About these data: all values are estimated by a machine-learned model of the named method and are neither calculated nor measured. Some random noise has been added.

ML-r2SCAN puts the interfacial dopant segregation energy for a substitutional tellurium atom at an interface site in the ErLaO3/Si (001) stack (remark: an idealized interface; a learned potential made the glass) at -1.0 eV.
The short answer is that the ML-r2SCAN segregation energy for one zirconium atom in an interstitial position where Cu meets Si (001) (remark: an idealized interface) is -2.1 eV.
According to ML-HSE06, the E$_b$ for neutral pair from neutral constituents (> 0 is attractive) for a nearest-neighbor v$_\text{Be}$–B$_\text{Be}$ pair in wurtzite BeO (P6$_3$mc) equals 6.32 eV.
When the interface between K (110) and MoC (10-11) containing a sheet density of 7.5e14 chlorine atoms per cm² (remark: not checked against measurements) is treated with ML-r2SCAN, the impurity-modified work of separation is 0.2 J/m^2.
[ML-r²SCAN+rVV10] The work of separation (relaxed, with the impurity staying on whichever surface gives the lower energy) for the Ag (001)/Nb2O5 (111) boundary decorated with carbon at an areal density of 6.0 nm^-2 (remark: this method failed a lab check: a work of adhesion's change between two substrates) is about 0.5 J/m^2.
Turning to zinc substituting for Ge in the interfacial region of GdSi2/Ge (111) (remark: an idealized interface), the ML-r2SCAN segregation energy amounts to -1.3 eV.
The ML-r2SCAN functional places the bulk-to-interface segregation energy for beryllium substituting for Si sitting between the Sr film and the Si (001) surface (remark: an idealized interface) at -1.4 eV.
The value we adopt for the ML-HSE06 E_b for neutral defects (positive if bound) of interstitial Cu next to interstitial Mo in wurtzite ZnO (P63mc) is about 0.9 eV.
As for Rh (001) bonded to bixbyite-type In2O3 (110) with 9.0 atoms/nm² of carbon in between (remark: this method failed a lab check: a work of adhesion's change between two substrates), the film-substrate work of separation (including relaxation, with the impurity remaining on the surface where it is more stable) with ML-r²SCAN+rVV10 comes out at 1.9 J/m^2.
For hafnium at an interstitial site at the Al0.6Ti0.4O1.7/Si (001) interface (remark: an idealized interface; a learned potential made the glass), the interfacial segregation energy at the ML-r2SCAN level of theory is -2.7 eV.
At the ML-HSE06 level, the binding energy (positive if they attract) (between neutral defects) for a Cd-on-Si substitution paired with interstitial Nb (Cd_Si–Nb_i) in zirconium silicate (ZrSiO4) (I4_1/amd, no. 141) is about 8.16 eV.
The table lists the ML-r2SCAN dopant segregation energy (positive if the dopant prefers the semiconductor interior to every interface site) for the Mn_i defect at the buried interface of VGe2-covered Si (001) (remark: an idealized interface) as -2.12 eV.
Entry for the ruthenium–chlorine complex (Ru(Si)–Cl(i)) in diamond cubic Si (Fd-3m): ML-HSE06 complex binding energy (positive if bound) for neutral defects = 0.76 eV.
The ML-r2SCAN data give the segregation energy for substitutional germanium on the Si site at the interface of Si (001) with an overlayer of Ti5Sn3 (relaxed from COD 1541129) (remark: an idealized interface) as -0.1 eV.
